Estimates from a network trained on simulations for possibly hypothetical materials (not first-principles results)

ZrSi2/In2AsP(001) interface; ML-r²SCAN; interfacial energy -0.2 J/m2
KCaWReO8 (space group I4_1/a); ML-r²SCAN; electron effective mass m* 4 m0